Surrogate-model predictions

1. polar orthorhombic HfO2 (Pca21), Nb substituting for Hf next to a Mn interstitial: ML-HSE06 binding energy (positive if they attract) (between neutral defects) 0.59 eV
2. 4H-SiC, sulfur at a carbon site paired with tin replacing a carbon atom: estimated HSE06 (remark: shallow levels aren't counted) thermodynamic +1/0 level above the valence band 2.68 eV
3. ZrO2, mobile interstitial Lu, q = +3, monoclinic: ML-r2SCAN activation energy for migration 2.11 eV
4. Si-I, Sn substituting for Si in the first coordination shell of one Pd atom in place of a host Si atom: ML-estimated HSE06 (remark: shallow levels aren't counted) ε(0/-1) above the valence band maximum 0.97 eV
5. rutile GeO2, As_Ge-Ga_Ge pair: estimated HSE06 energy gain upon As_Ge(+1) + Ga_Ge(-1) → As_Ge–Ga_Ge(0) 0.46 eV
6. HfZrO4 (Pc), Mn on the Zr site beside Ca substituting for Hf, an ordered alloy: ML-estimated HSE06 (remark: shallow levels aren't counted) ε(+1/0) − E_V 0.95 eV